# Surrogate-model predictions for materials that may not exist

Calculations on Zn replacing P (Zn_P) in Ca5Al2P6 (#55) with ML-r²SCAN with HSE06 band edges (remark: further charges may be stable) yield a (0/1-) acceptor level above the valence band of 0.80 eV.

Calculations on Li replacing Hg (Li_Hg) in Hg2ZnS3 (#36) with ML-r²SCAN with HSE06 band edges (remark: further charges may be stable) yield a (0/1-) acceptor level above the valence band of 0.02 eV.

With ML-DFT-HSE06, we obtain for Al on the Si site (Al_Si) in CaAl2Si2O8 (#2) (remark: further charges may be stable) a (0/1-) acceptor level above the valence band of 1.04 eV.

Calculations on Si replacing N (Si_N) in Sc2(CN2)3 (#167) with ML-r²SCAN with HSE06 band edges (remark: further charges may be stable) yield a (0/1-) acceptor level above the valence band of 3.02 eV.